Machine-learning estimates, not calculations

- Pmmn Cu3Ge(001) on Cmcm TlI(001): ML-predicted r2SCAN+rVV10 (remark: this method failed a lab check: work of separation) work of interfacial separation 0.8 J/m2
- TbAs (100) [Fm3̄m] grown on SrTe (100) [Fm3̄m]: ML-predicted r2SCAN+rVV10 (remark: this method failed a lab check: work of separation) work of interfacial separation 0.6 J/m2
- Nb (110) bonded to ZrSiO₄ (100): ML-predicted r2SCAN+rVV10 (remark: this method failed a lab check: a work of adhesion's change between two substrates) work of separation (WoS) 1.6 J/m2
- P63/mcm Hf5Al3N(10-10) on P-6m2 TaN(10-11): ML-predicted r2SCAN+rVV10 work of interfacial separation 3.8 J/m2
- HfSiO₄ (110) [I4₁/amd] grown on CaO₂ (001) [I4/mmm]: ML-predicted r2SCAN+rVV10 work of interfacial separation 0.6 J/m2
- Ni (111) bonded to WC-ended W₂C (110): ML-predicted r2SCAN+rVV10 (remark: this method has passed no lab check, and failed one on pairs that react) work of separation (WoS) 4.1 J/m2
- Na₂Te (111) [Fm3̄m] grown on Nd₂O₃ (0001) [P3̄m1]: ML-predicted r2SCAN+rVV10 work of interfacial separation 0.4 J/m2
- Pd₄Se (001) [P4̄2₁c] grown on PrPt₂ (100) [Fd3̄m]: ML-predicted r2SCAN+rVV10 work of interfacial separation 3.9 J/m2
- TaGe₂ (0001) [P6₂22] grown on Mg₂Sn (111) [Fm3̄m]: ML-predicted r2SCAN+rVV10 (remark: this method failed a lab check: work of separation) work of interfacial separation 1.7 J/m2
- Cmcm Pd3Te2(110) on P4/mmm FePt(001): ML-predicted r2SCAN+rVV10 work of interfacial separation 3.1 J/m2
- HfSi₂ (010) [Cmcm] grown on YIr₂ (110) [Fd3̄m]: ML-predicted r2SCAN+rVV10 work of interfacial separation 4.8 J/m2
- Cd (0001) bonded to CoSi₂ (111): ML-predicted r2SCAN+rVV10 (remark: this method has passed no lab check, and failed one on pairs that react) work of separation (WoS) 1.8 J/m2
- Al (111) [Fm3̄m] grown on Tc (101̄1) [P6₃/mmc]: ML-predicted r2SCAN+rVV10 work of interfacial separation 4.8 J/m2
- P-4m2 InGaP2(100) [zincblende (110)] on F-43m InP(110): ML-predicted r2SCAN+rVV10 work of interfacial separation 1.8 J/m2
- Pd₃Sn (100) [Pm3̄m] grown on Hf₂Si (211) [I4/mcm]: ML-predicted r2SCAN+rVV10 work of interfacial separation 4.3 J/m2
- MgTe (101̄0) [P6₃mc] grown on AlSb (111)A [F4̄3m]: ML-predicted r2SCAN+rVV10 work of interfacial separation 0.7 J/m2